Provenance: each value below was estimated by a machine-learned model emulating the named method, and none was calculated or measured. Some random noise has been added.

Estimated r2SCAN+rVV10 puts the work of adhesion (energy per area to part the interface into relaxed surfaces, leaving the impurity where the energy is lower) for Ga(010)/molybdenum disilicide-type WSi2(001) with 11.9 atoms of C per square nanometre between film and substrate (remark: this method has passed no lab check, and failed one on pairs that react) at 1.04 J/m².
The value we adopt for the estimated HSE06 binding energy of SiGe (F-43m) containing the Zn interstitial and a single Nb interstitial as nearest neighbours (remark: all defects neutral) is 1.1 eV.
Using estimated HSE06, we find that the pair binding strength (energy by which the neutral pair lies below its separate neutral constituents) for the nearest-neighbour configuration of a substitutional Ru atom and the Cl_i defect in Ge is about 0.7 eV.
For the binding energy (cost of moving the two defects far apart, all species neutral) for the nearest-neighbour pair of Sr occupying one Ce site and substitutional Be on the Ce site in CeO2, the estimated HSE06 value is about 0.4 eV.
The estimated r2SCAN number for the impurity-modified work of separation of the interface between Ir(001) and zircon-type ZrSiO4(100) containing 1/4 ML of Mn (remark: not checked against measurements) is 0.8 J/m².
In estimated r2SCAN, the minimum segregation energy (interface minus semiconductor interior, at the most favourable site) associated with a single S atom replacing Si at the interface between Ca and SiGe(001) (remark: an idealized interface) is -3.6 eV.
In the estimated HSE06 description of the Hf_i defect added to a complex of one vacancy and four Be on adjoining lattice sites in Ge, the incremental binding energy (separate cluster and interstitial minus the combined complex, all neutral) is 1.47 eV.
[estimated HSE06] The defect binding energy (pair and separate parts all uncharged, positive means bound) for germanium with the O_Ge substitutional defect sitting right next to Au on a host lattice site is 1.1 eV.
Note that the estimated r2SCAN segregation energy per atom (most stable interface position minus a position inside the semiconductor) for a single Se atom replacing Si located at the Si(111)/Al (fcc) boundary (remark: an idealized interface) is -1.78 eV.
